Surrogate-model predictions

Within ML-estimated r²SCAN+rVV10, hexagonal Pm(0001)/tetragonal Ti$_2$N(111) is found to have a work of separation of 2.8 J/m².
fcc Au(111)/tetragonal Nb$_3$Si(110) was studied in ML-estimated r²SCAN+rVV10, where its work of separation equals 3.92 J/m².